Learned estimates of DFT results for real and hypothetical materials:

CaCe2Mg3Si4 [P4/mmm, no. 123] by ML-r2SCAN → plasma frequency 1.5 eV
Ca3Pd7Ag4 [P-4m2] by ML-r2SCAN → plasma frequency 3.9 eV
ordered W3Ge0.5Si0.5 [P4mm, no. 99] by ML-r2SCAN → plasma frequency 4.5 eV
Zn12Ni2Ge2P4PtRh3 [I4/mmm] by ML-r2SCAN → plasma frequency 3.8 eV
SmIr2Ga2 [P4/nmm] by ML-r2SCAN → plasma frequency 4.1 eV
Eu15In4Te2Au3O12 [R3m, no. 160] by ML-r²SCAN+rVV10 → plasma frequency 1.0 eV
SCaNi [C2/m, no. 12] by ML-r²SCAN+rVV10 → plasma frequency 1.7 eV
YMg2Co [P-1, no. 2] by ML-r2SCAN → plasma frequency 2.3 eV
Ca15Al7Co14C8 [Immm, no. 71] by ML-r2SCAN → plasma frequency 1.6 eV
Ge3Te4 [I4/m, no. 87] by ML-r²SCAN+rVV10 → plasma frequency 4.4 eV
Nb6SiAgTe8 [C2/m, no. 12] by ML-r²SCAN+rVV10 → plasma frequency 1.7 eV
BaMg11Al [C2/m, no. 12] by ML-r2SCAN → plasma frequency 4.0 eV
LaCu4Ag2Ge4Te8Ru2 [C2/m, no. 12] by ML-r²SCAN+rVV10 → plasma frequency 1.8 eV
Rh3AsU2 [P63/mmc, no. 194] by ML-r2SCAN → plasma frequency 2.0 eV
Mg2ZnAl9 [P4/mmm, no. 123] by ML-r2SCAN → plasma frequency 9.4 eV
CrSi3 [Pnma] by ML-r2SCAN → plasma frequency 1.7 eV
Mn12Si2Sn3Ge3 [Cccm] by ML-r2SCAN → plasma frequency 2.0 eV
Sr4SiN3 [P63/mmc, no. 194] by ML-r2SCAN → plasma energy in r2SCAN 1.6 eV
Ti2Co12Si7 [P-3, no. 147] by ML-r2SCAN → plasma frequency 1.5 eV
Ti8VMo3Al4 [Pmm2, no. 25] by ML-r2SCAN → plasma frequency 2.0 eV
Ba6AsSe2Cl3 [C2/m, no. 12] by ML-r²SCAN+rVV10 → plasma frequency 3.2 eV
Ca3La3GeTe9 [P4/mmm, no. 123] by ML-r²SCAN+rVV10 → plasma frequency 2.6 eV
Ba3Sr3Ge8Au8 [P-62m, no. 189] by ML-r2SCAN → plasma frequency 3.3 eV
LaFeSi3 [I4mm, no. 107] by ML-r2SCAN → plasma frequency 3.1 eV
Fe2MoSi [P4/mmm, no. 123] by ML-r2SCAN → plasma frequency 3.7 eV
MgSc7Ga5Tc7 [C2/m] by ML-r²SCAN+rVV10, from the Fermi surface → mean plasma frequency 2.3 eV
Nb24In2FePt9 [P2/m] by ML-r2SCAN → plasma frequency 2.2 eV
Ir5ZnGa4 [P4/mmm] by ML-r2SCAN → plasma frequency 5.0 eV
Li2Zn2Ta3O10 [I4/mmm, no. 139] by ML-r2SCAN → plasma frequency 2.0 eV
Mg7Al2In15Pd24 [R-3m, no. 166] by ML-r2SCAN → plasma frequency 6.2 eV
HfNiRhGa [F-43m, no. 216] by ML-r2SCAN → plasma frequency 2.4 eV
Ag5Au6Al [Immm, no. 71] by ML-r2SCAN → plasma frequency 7.5 eV